Learned estimates of DFT results for possibly hypothetical materials

compound  symmetry  theory  estimated VBM–CBM gap [eV]
Ag3CrP2O8  C2/m  ML-r2SCAN+U  2.1
ZrZnN2  I4_1/amd  ML-DFT-PBEsol  0.7